ScTaO4 (P2/c); ML-r2SCAN+rVV10, without spin-orbit coupling, over all directions; CBM effective mass 2.12 m_e
Cd₆OSe₅ (P4̄m2, tetragonal); ML-HSE06 with spin-orbit coupling where it matters, over all directions; CBM effective mass 0.120 m_e
Na₆Ni₂O₁₈SbTe₃ (R3̄, rhombohedral); ML-r2SCAN+rVV10; CBM effective mass 10.4 m_e
C₅H₇N₃OS₂ (P1̄, triclinic); ML-r2SCAN+rVV10; CBM effective mass 4.3 m_e
CdBr3Cl2 (P-1); ML-r2SCAN+rVV10; CBM effective mass 2.22 m_e
Br₇PrRb₂Se₂ (P2₁/c, monoclinic); ML-r2SCAN+rVV10; CBM effective mass 2.07 m_e
SrSc2O4 (P6322); ML-r²SCAN; CBM effective mass 1.33 m_e
AlO₁₈Si₇V (P1, triclinic); ML-r2SCAN+rVV10; CBM effective mass 32 m_e